The numbers that follow are not calculations or measurements: all are machine-learned estimates of what the specified method would give. Some random noise has been added.

For reference, the ML-estimated r2SCAN+rVV10 relaxed work of separation for Mg(0001) bonded to TiB(210) (FeB structure) with Zr at a dose of 1.0e15 cm^-2 in between (remark: this method has passed no lab check, and failed one on pairs that react) is 1.8 J/m².
The neutral-state binding energy for polar orthorhombic HfO2 containing a single Nb interstitial and Ti at a site normally held by Hf as nearest neighbours, according to ML-estimated HSE06, is 2.2 eV.
In the ML-estimated HSE06 description of one Na atom in an interstitial position and In at a site normally held by C side by side in diamond, the neutral-pair binding energy is 4.6 eV.
For F at an interstitial site at the buried interface of PtAl2-covered Si(110) (remark: an idealized interface), the best-site segregation energy expected from ML-estimated r2SCAN is -1.78 eV.
The ML-estimated r2SCAN functional places the energy of segregation (dopant at the optimal interface site minus dopant in the semiconductor) for an extra O atom between lattice sites placed at the Gd-on-Si(001) interface (remark: an idealized interface) at -1.2 eV.
The value we adopt for the ML-estimated r2SCAN segregation energy (energy change on moving the dopant from inside the semiconductor to its most stable interface site) of Hf5Si3 on Ge(001) with substitutional Si at the interface (remark: an idealized interface) is -0.4 eV.
Here the total binding energy for a vacancy whose nearest neighbours include two Te and two Sb in silicon (remark: all defects neutral) is given by ML-estimated HSE06 as about 9.08 eV.
The ML-estimated r2SCAN data give the relaxed interfacial work of separation for NiAl(110) bonded to VSi-ended V3Si(001) (A15 structure) with 1.3e15 B atoms per square centimetre in between (remark: not checked against measurements) as 2.6 J/m2.
Note on a defect pair in monolayer MoS2 with Sb at a site normally held by Mo next to substitutional Te on the S site (remark: all defects neutral): binding energy with ML-estimated HSE06 is about 0.5 eV.
If you need the film-substrate work of separation (including relaxation, with the impurity remaining on the surface where it is more stable) for the In(101)-on-Al-ended AlB2(0001) (aluminium diboride structure) interface carrying 2.9 atoms/nm² of N (remark: this method has passed no lab check, and failed one on pairs that react), ML-estimated r2SCAN+rVV10 gives about 0.78 J/m².
Q: What is the ML-estimated HSE06 neutral-state binding energy for Ge (Fd-3m) containing Fe at a site normally held by Ge and an extra O atom between lattice sites as nearest neighbours? A: 0.61 eV.
Within the ML-estimated HSE06 approximation, the defect-pair binding energy (all species neutral, positive for attraction) for substitutional P on the N site and Au at a site normally held by Al on neighbouring sites in AlN (P63mc) takes the value 1.9 eV.
Method: ML-estimated HSE06; property: defect binding energy (pair and separate parts all uncharged, positive means bound); structure: Ge (Fd-3m) with interstitial Fe sitting right next to a vacant Ge site; value: 3.6 eV.
With exchange and correlation described by ML-estimated HSE06, the defect-pair binding energy (all species neutral, positive for attraction) for a single Zr atom replacing Si and F occupying one Ge site in adjacent positions in the SiGe, ordered as zinc blende (the real alloy is random) lattice is 3.2 eV.
Evaluating the relaxed interfacial work of separation for the interface between Ta(110) and orthorhombic perovskite-type YAlO3(100) containing 9.2 atoms/nm² of O (remark: this method failed a lab check: a work of adhesion's change between two substrates) with ML-estimated r2SCAN+rVV10 gives about 1.8 J/m².
